Estimated by a model fitted to DFT

{"formula": "ZnO (11−20) covered by Rh (111)", "xc": "estimated r2SCAN+rVV10", "remark": "this method failed a lab check: a work of adhesion's change between two substrates", "interfacial cleavage energy [J/m2]": 1.69}
{"formula": "YZn (100) (Pm-3m)/AgCuS (010) (Cmcm) stack", "xc": "estimated r2SCAN+rVV10", "remark": "this method failed a lab check: work of separation", "work of separation (WoS) [J/m2]": 3.1}
{"formula": "KBr (110) (Fm-3m)/ZnWO4 (010) (P2/c) stack", "xc": "estimated r2SCAN+rVV10", "work of separation (WoS) [J/m2]": 0.41}
{"formula": "ScAs (100) (Fm-3m)/InGaSb2 (001) (P-4m2) [zincblende (100)] stack", "xc": "estimated r2SCAN+rVV10", "remark": "this method failed a lab check: work of separation", "work of separation (WoS) [J/m2]": 0.72}
{"formula": "MoP2 (010) (Cmc21)/MgS (100) (Fm-3m) stack", "xc": "estimated r2SCAN+rVV10", "remark": "this method failed a lab check: work of separation", "work of separation (WoS) [J/m2]": 0.4}
{"formula": "K-ended KMgF3 (001) covered by Li (110)", "xc": "estimated r2SCAN+rVV10", "remark": "this method failed a lab check: a work of adhesion's change between two substrates", "interfacial cleavage energy [J/m2]": 0.48}
{"formula": "ZrOS (100) (P213)/SrTiO3 (100) (Pm-3m) stack", "xc": "estimated r2SCAN+rVV10", "work of separation (WoS) [J/m2]": 2.4}
{"formula": "Im-3m Na(110) on I41/a SrAu2O4(100)", "xc": "estimated r2SCAN+rVV10", "remark": "this method failed a lab check: work of separation", "work of separation (WoS) [J/m2]": 2.77}